Compound & Space group & System & Theory & Remark & Result \\
\hline
I-copper tungsten selenide & - & (0 0 1)-oriented surface, from the bulk band edges & ML-DFT (r2SCAN) & - & ionization potential 5.4 eV \\
MnS₈Ti₃ & P6₃mc & - & ML-r2SCAN+U & - & effective mass of a hole (m*_h) 0.8 m0 \\
Am₈Ge₃SbSe₂Te₂ & P4bm & - & ML-r2SCAN+rVV10 & - & Drude plasma energy ħΩ_p 1.6 eV \\
LaMn₈O₂₀Y₇ & R3m & - & ML-PBEsol+U & without LO-TO splitting & highest-frequency Γ mode without LO–TO splitting 605 cm-1 \\